These calculated values have been blurred a little, so none is exact

## rock-salt MgO, F atom occupying an O site next to a H atom at an interstitial site
approximate HSE06 results
transition level above valence band (+2/0): 4.03 eV

## fluorite CaF2, oxygen on the fluorine site paired with a fluorine interstitial
approximate HSE06 results
0/-1 charge-state transition energy above the VBM: 3.54 eV

## α-Al2O3, Mg replacing an Al atom beside a Ge atom occupying an Al site
approximate HSE06 results
equilibrium binding energy at the valence band's top: -0.37 eV

## silicon, nearest-neighbour configuration of a single Au atom replacing Si and an extra O atom between lattice sites
approximate HSE06 results
binding energy for all-neutral constituents: 0.33 eV

## SiGe (space group F-43m), Fe migration by the interstitial mechanism, ordered zinc-blende, charge +1, unpaired electrons: 3
approximate r2SCAN results
remark: The search reached its limit of time before it had tried every likely hop, so a lower path is likelier than usual
kinetic barrier to long-range diffusion (in all three dimensions): 0.7 eV

## BN, +2 state of Ca(i), zinc-blende
approximate r2SCAN results
remark: In r2SCAN a form with the displaced host atom further from the guest, or the host further rearranged, lies up to 0.3 eV below the lowest compact form
diffusion barrier (in all three dimensions): 2.31 eV

## ZB GaAs, complex of beryllium substituting for gallium and silicon at an arsenic site
approximate HSE06 results
binding energy of the neutral pair: 0.91 eV

## β-Si3N4, complex of substitutional C on the Si sublattice and a vacancy on the N site
approximate HSE06 results
remark: C_Si–v_N can rearrange into a lower defect
binding energy (positive if they attract) (C_Si(0) + v_N(0) → C_Si–v_N(0)): 2.85 eV

## Sc2O3 (space group Ia-3), Pd migration by the interstitial mechanism, bixbyite, charge 0
approximate r2SCAN results
energy barrier for diffusion (excluding formation) (in all three dimensions): 1.07 eV

## monoclinic ZrO2, F_O-Mg_Zr complex
approximate HSE06 results
energy lowering upon pairing, F_O(+1) + Mg_Zr(-2) → F_O–Mg_Zr(-1): 0.86 eV

## InP (space group F-43m), Sc migration by the vacancy mechanism, zinc-blende, on In's site, paired with a vacancy of In, charge -3
approximate r2SCAN results
activation energy for migration (in all three dimensions): 1.14 eV

## GaSb, Hf_Ga + V_Ga complex in the -2 charge state, zinc-blende
approximate r2SCAN results
remark: At the lowest form or the saddle a carrier is only weakly bound, and spreads over much of the supercell
migration barrier (in all three dimensions): 1.8 eV